Within ML-r2SCAN, B3N4Ta (No. 65) is found to have a shear modulus of 156 GPa.
Within ML-r2SCAN, NdO4RbTi (No. 129) is found to have a shear modulus of 45.1 GPa.
Pd2Tl2Zr (No. 11) was studied in ML-r2SCAN+rVV10, where its shear modulus equals 27.4 GPa.
Within ML-r2SCAN, SrRh2Ga3 (Cmcm) is found to have a shear modulus of 41.7 GPa.